Surrogate-model predictions

{"compound": "t-ZrO2(101) on Pr2O2S(01-11)", "method": "estimated r2SCAN+rVV10", "separation work [J/m^2]": 1.06}
{"compound": "NbRu(110) on ZrSi(010)", "method": "estimated r2SCAN+rVV10", "separation work [J/m^2]": 4.65}
{"compound": "Pm-3m BaNbO3(110) on P4/nmm ThOS(001)", "method": "estimated r2SCAN+rVV10", "remark": "this method failed a lab check: work of separation", "separation work [J/m^2]": 1.18}
{"compound": "TiH2(112) on WN(10-10)", "method": "estimated r2SCAN+rVV10", "separation work [J/m^2]": 2.63}
{"compound": "NbPd3(001) on Rh(111)", "method": "estimated r2SCAN+rVV10", "separation work [J/m^2]": 5.42}
{"compound": "NbPd3(001) on Sr(0001)", "method": "estimated r2SCAN+rVV10", "separation work [J/m^2]": 2.4}
{"compound": "ZrTe(11-20) on CuAl(10-1)", "method": "estimated r2SCAN+rVV10", "separation work [J/m^2]": 1.79}
{"compound": "Pbam Ru5Si3(100) on P4/mmm PdHg(101)", "method": "estimated r2SCAN+rVV10", "separation work [J/m^2]": 2.8}
{"compound": "BiTi8O7(010) on Ag2BaS2(0001)", "method": "estimated r2SCAN+rVV10", "remark": "this method failed a lab check: work of separation", "separation work [J/m^2]": 0.71}
{"compound": "Hf2Ge(211) on RbLuSe2(0001)", "method": "estimated r2SCAN+rVV10", "remark": "this method failed a lab check: work of separation", "separation work [J/m^2]": 0.34}
{"compound": "Cr2AlC(0001) on Ag2SO4(001)", "method": "estimated r2SCAN+rVV10", "remark": "this method failed a lab check: work of separation", "separation work [J/m^2]": 2.33}
{"compound": "Pnma CoB(210) on Fm-3m Pt(100)", "method": "estimated r2SCAN+rVV10", "separation work [J/m^2]": 4.51}
{"compound": "Hf3AlN(001) on Nb5Ge3(101)", "method": "estimated r2SCAN+rVV10", "separation work [J/m^2]": 3.96}
{"compound": "Pd2B(010) on hexagonal YSi2(10-11)", "method": "estimated r2SCAN+rVV10", "separation work [J/m^2]": 2.34}
{"compound": "Cu(100) on SrSn2As2(0001)", "method": "estimated r2SCAN+rVV10", "separation work [J/m^2]": 1.33}
{"compound": "BiTi8O7(010) on VFeSb(110)", "method": "estimated r2SCAN+rVV10", "remark": "this method failed a lab check: work of separation", "separation work [J/m^2]": 2.31}